Zn(BF4)2 (C2/c) | ML-r2SCAN and r2SCAN+rVV10 | low-frequency dielectric constant: 3.88
Sc4CuNiPt2O12 (P21/c) | ML-r2SCAN+U and HSE06 | low-frequency dielectric constant: 16.0
orthorhombic Al7HfO48Ta16 (Fmmm) | ML-DFT (r2SCAN) | low-frequency dielectric constant: 24.8
tetragonal BaN4SrTi2 (P4mm) | ML-r2SCAN+U and HSE06 | low-frequency dielectric constant: 26.2
orthorhombic Li3O6Ta2V (Cmcm) | ML-DFT (r2SCAN) | low-frequency dielectric constant: 15.1
Be4Zn9In2Te12S4 (P21) | ML-DFT (r2SCAN) | low-frequency dielectric constant: 10.1
zircon-type AsO4Sm | ML-DFT (r2SCAN) | low-frequency dielectric constant: 9.3
orthorhombic BaS3 (Aea2) | ML-r2SCAN and r2SCAN+rVV10 | low-frequency dielectric constant: 9.6